Surrogate-model predictions

estimated HSE06 run on 3C-SiC (space group F-43m), Cl occupying one C site as a nearest neighbour of Bi on the C sublattice finished: binding energy of the complex formed via Bi_C(0) + Cl_C(+1) → Bi_C–Cl_C(+1) = 0.34 eV
ML-estimated HSE06 run on zinc-blende SiGe, Ge monovacancy in the first coordination shell of the Cd_Si substitutional defect, an ordered alloy finished: binding energy (positive if they attract) (Cd_Si(-1) + v_Ge(0) → Cd_Si–v_Ge(-1)) = 1.91 eV
surrogate HSE06 run on wurtzite GaN, complex of substitutional Si on the Ga sublattice and Sr at a Ga site (remark: shallow levels aren't counted) finished: ε(+1/0) referenced to the valence band edge = 0.39 eV
ML-estimated HSE06 run on β-Ga2O3 (space group C2/m), nearest-neighbour pair of the Ga interstitial and substitutional Cu on the Ga site (remark: shallow levels aren't counted) finished: +3/+2 level relative to the VBM = 0.24 eV
estimated HSE06 run on 2H-WSe2 (space group P63/mmc), Ca_W-O_Se complex (remark: shallow levels aren't counted) finished: transition level for -2/-3 relative to the VBM = 1.2 eV
ML-estimated HSE06 run on zinc-blende GaAs, complex of an extra, interstitial H atom and a Li_i interstitial (remark: shallow levels aren't counted) finished: depth of the +2/0 level below the CBM = 0.96 eV
surrogate HSE06 run on diamond, interstitial Na and F at a site normally held by C on neighbouring sites finished: charge-conserving binding energy for F_C(-2) + Na_i(+1) → F_C–Na_i(-1) = 5.05 eV
surrogate r2SCAN run on NiSi (space group Pnma), Ga hopping via vacancies, orthorhombic, on Si's site, paired with a vacancy of Si finished: long-range migration barrier = 1.67 eV
ML-HSE06 run on monoclinic ZrO2, nearest-neighbor pair of Te on the O site and La at a Zr site (remark: shallow levels aren't counted) finished: +5/+3 level relative to the VBM = 0.85 eV
ML-estimated HSE06 run on zinc-blende InP, S substituting for P adjacent to one Ni atom in place of a host In atom finished: binding energy (Fermi level at the valence band's top) = 0.15 eV
estimated HSE06 run on c-In2O3, Be_In-C_O pair finished: binding energy (positive if they attract) (Fermi level at mid-gap) = 4.24 eV
ML-predicted HSE06 run on wurtzite AlN, complex of an As_N substitution and an extra, interstitial H atom finished: reaction energy gain for As_N(+1) + H_i(+1) → As_N–H_i(+2) = -0.18 eV
surrogate r2SCAN run on TiN, Li_N-V_N pair, rock-salt finished: migration enthalpy = 3.38 eV
estimated HSE06 run on o-HfO2 (space group Pca21), Y substituting for Hf next to a V_Hf vacancy (remark: shallow levels aren't counted) finished: energy of the -3/-5 transition below the conduction band bottom = 3.9 eV
surrogate HSE06 run on hafnon, HfSiO4, nearest-neighbor pair of strontium at a silicon site and substitutional strontium on the hafnium sublattice finished: association energy for Sr_Hf(0) + Sr_Si(+2) → Sr_Hf–Sr_Si(+2) = 1.39 eV
estimated HSE06 run on silicon, nearest-neighbor pair of interstitial Si and a N interstitial (remark: shallow levels aren't counted) finished: transition level above valence band (+1/-1) = 1.09 eV
ML-predicted r2SCAN run on Sc2O3 (space group Ia-3), Ta substituting Sc and migrating via a Sc vacancy, q = -1, bixbyite finished: hopping barrier for long-range diffusion = 3.38 eV
ML-predicted r2SCAN run on quartz-type GeO2, 0 state of Se in interstitial configuration finished: migration barrier = 0.95 eV
ML-predicted HSE06 run on Cu2O (space group Pn-3m), Sn at a site normally held by Cu with La on the Cu sublattice as its nearest neighbour finished: neutral binding energy = 0.58 eV
ML-predicted HSE06 run on α-quartz SiO2, complex of a Mg atom occupying a Si site and a Na_i interstitial finished: binding energy (positive if they attract) (between neutral defects) = 6.93 eV
surrogate r2SCAN run on Si2N2O (space group Cmc21), migration of interstitial Mo, orthorhombic, charge +1 finished: migration barrier = 0.49 eV
ML-estimated HSE06 run on beta-Si3N4 (space group P63/m), N_Si-Ta_Si pair finished: binding energy (positive if they attract) (Fermi level at the conduction band's bottom) = 1.04 eV
surrogate HSE06 run on α-Al2O3, Mn interstitial as a nearest neighbour of substitutional Si on the O site (remark: shallow levels aren't counted) finished: transition level above valence band (+3/+2) = 2.26 eV
surrogate HSE06 run on tungstenite (WS2) (space group P63/mmc), Al_W-Te_S pair (remark: shallow levels aren't counted) finished: energy of the -1/-2 transition above the valence band top = 0.6 eV